These notes report only estimates from a machine-learned model of what the named methods would give, not calculations or measurements. Some random noise has been added.

The surrogate r2SCAN film-substrate work of separation (including relaxation, with the impurity remaining on the surface where it is more stable) for Pd(111) on OsO2(110) (rutile structure) with B at 6.6 atoms per nm² between them (remark: not checked against measurements) is about 1.5 J/m².
If you need the relaxed work of adhesion for Mo(110)/ZrN(110) (rock salt structure) with Cl impurities at 1.2e15 cm⁻² between film and substrate (remark: not checked against measurements), surrogate r2SCAN gives 2.13 J/m2.
This section concerns the Sn(100)/C49-type TiSi2(001) junction incorporating 7.4 atoms/nm² of P (remark: not checked against measurements), whose relaxed interfacial work of separation in surrogate r2SCAN is 0.42 J/m².
Using surrogate r2SCAN, we find that the separation energy per unit area (after relaxation, impurity kept on the side that minimizes the energy) for Pd(111) on HfO2(210) (polar orthorhombic hafnia structure) with B at a dose of 4.4e14 cm^-2 where the two meet (remark: not checked against measurements) is 1.4 J/m2.
Question: For Au(111) deposited over 12.5 atoms of Cl per square nanometre on AlF3(01-12) (rhombohedral trifluoride structure) (remark: not checked against measurements), what is the impurity-modified work of separation in surrogate r2SCAN? Answer: 0.1 J/m².
Surrogate r2SCAN+rVV10 puts the interfacial work of separation (both surfaces relaxed, impurity retained by the one that binds it more strongly) for an interface holding 6.4 atoms/nm² of Zr between Sb(0001) and CoSi2(111) (fluorite structure) (remark: this method has passed no lab check, and failed one on pairs that react) at 2.56 J/m².
The surrogate r2SCAN+rVV10 relaxed work of separation (cost per unit area of detaching the film, with the impurity on the more favourable face) for Zr-ended aluminium diboride-type ZrB2(0001) covered first with H at a dose of 9.6e14 cm^-2 and then with Ba(110) (remark: this method has passed no lab check, and failed one on pairs that react) is 1.0 J/m².
[surrogate r2SCAN+rVV10] The relaxed work of separation (cost per unit area of detaching the film, with the impurity on the more favourable face) for Os(0001)/B-ended TiB2(0001) (aluminium diboride structure) with 9.0e14 atoms/cm² of Cl between film and substrate (remark: this method has passed no lab check, and failed one on pairs that react) is 0.6 J/m².
Checked the surrogate r2SCAN work of separation for the Pt(111)/rutile-type IrO2(110) stack with 13.8 Al atoms per square nanometre between the layers (remark: not checked against measurements) and got 3.2 J/m².
According to surrogate r2SCAN, the relaxed separation energy per unit area for the Bi(0001)/N-ended tungsten carbide-type TaN(10-12) junction incorporating a sheet density of 5.8e14 F atoms per cm² (remark: not checked against measurements) equals about 0.1 J/m².
Result for W2C(111) (ζ-Fe2N structure) covered first with an amount of Zr equivalent to 0.38 ML and then with RuAl(110) (remark: this method has passed no lab check, and failed one on pairs that react), surrogate r2SCAN+rVV10 level, relaxed separation energy per unit area: about 3.7 J/m2.
For a system consisting of the Sn(100)-on-antifluorite-type Li2O(111) interface carrying 1.2e15 atoms/cm² of Cl (remark: this method failed a lab check: a work of adhesion's change between two substrates), the surrogate r2SCAN+rVV10 work of separation (relaxed, with the impurity staying on whichever surface gives the lower energy) is about 0.7 J/m2.
For the Pt(111)/Li2SiO3(100) (lithium metasilicate structure) junction incorporating 7.0 atoms of F per square nanometre (remark: this method failed a lab check: a work of adhesion's change between two substrates), the surrogate r2SCAN+rVV10 interfacial work of separation is 0.7 J/m2.
